Q: What does ML-HSE06 give for a (112)-oriented surface of AgZn₂SbF₂ (I4̄m2) (from the bulk band edges)?
A: The ionization energy is 5.07 eV.